crystal	space group	case	method	remark	result
P2S3	P2_1/c, monoclinic	-	ML-r²SCAN+rVV10	-	average LTC at 300 K excluding isotope scattering, from r2SCAN Boltzmann transport calculations 4.4 W/(m K)
Pr2RhPt3	R-3m	-	ML-r2SCAN	-	bulk modulus 161 GPa
a-In0.32Se0.46S0.22	-	-	ML-r²SCAN+rVV10	a learned potential made the glass	E_form -0.48 eV/atom
monolayer h-BN on AuIn2(111)	-	-	ML-r²SCAN+rVV10 with HSE06 band edges	this method failed a lab check	Ec − EF at the interface 2.69 eV
a-Zn0.62W0.28In0.1O1.61	-	-	ML-r²SCAN+rVV10	a learned potential made the glass	density 6.17 g/cm³
HfPb/a-SiO2 stack	-	-	ML-r2SCAN	a learned potential made the glass; this method failed a lab check	WF_eff 4.16 eV
crystalline W3ZrN4/a-HfO2 stack	-	-	ML-r2SCAN	a learned potential made the glass	unrelaxed work of separation 1.50 J/m^2
Au2GaBS4	I-4, tetragonal	-	ML-r²SCAN and r²SCAN+rVV10	-	static relative permittivity 12.5
PbCrTeO6	P-31c	-	ML-r²SCAN and HSE06	-	ε∞ 4.97
crystalline Nb3TiN4/a-HfO2 stack	-	-	ML-r2SCAN	a learned potential made the glass	unrelaxed work of separation 1.95 J/m^2
Nb	-	Rh in dilute solid solution	ML-r2SCAN	-	solution energy relative to the elemental solute -1.41 eV
Pm-3n W(111) on F-43m YNiSb(100)	-	-	ML-r²SCAN+rVV10 with HSE06 band edges	this method failed a lab check	Ec − EF at the interface 0.23 eV
Ti3Nb3ZnP2N2	Pbam, orthorhombic	-	ML-r2SCAN	-	average linear thermal expansion coefficient at 300 K 7.8 10⁻⁶/K
copper fluoride (CuF)	I4/mmm, tetragonal	-	ML-r2SCAN	without LO-TO splitting	ω_max(Γ) 456 cm⁻¹
Ge channel with an a-Be0.8Y0.2O1.1 dielectric	-	-	ML-r²SCAN with hybrid band edges	a learned potential made the glass; this method failed a lab check	CBO (insulator relative to the semiconductor) 3.53 eV
hexagonal Zn(0001) on a monoclinic Nb2O5(100) substrate	-	-	ML-r²SCAN+rVV10 with HSE06 band edges	this method failed a lab check	Ec − EF at the interface 0.15 eV
In2Ga4Cu9O15F6	Cmmm	-	ML-r2SCAN	-	bulk modulus 153 GPa
TiIrCu2	Amm2	(100) surface	ML-r2SCAN	-	E_ads of CO (r2SCAN) -1.89 eV
crystalline Ta3MoN4/a-Al2O3 stack, with 7 interfacial O atoms per nm²	-	-	ML-r2SCAN	a learned potential made the glass	unrelaxed work of separation 3.63 J/m^2
aluminum titanium oxide (Al4TiO8)	C2/m, monoclinic	vanadium atom occupying a titanium lattice site	ML-HSE06	further charges may be stable	(+/0) level relative to the valence band maximum 1.52 eV
BiOCl monolayer contacted by NbS2	-	-	ML-r²SCAN+rVV10	-	unrelaxed work of separation W_sep 0.22 J/m^2
lithium zinc aluminum selenide (LiZn2AlSe4)	I-42m, tetragonal	300 K	ML-r²SCAN+rVV10	-	κL (isotopically pure) 11.9 W/(m K)
a-Zn0.37W0.26Sn0.24Ba0.13O1.76	-	-	ML-r²SCAN+rVV10	a learned potential made the glass	density 6.24 g/cm³
interface of Si1−xGex (x = 0.03125) with AlP1−xSbx (x = 0.1875) (substrate: Ge(001))	-	-	ML-HSE06 + spin-orbit coupling	this method failed a lab check	electron barrier from the first layer into the second layer 0.42 eV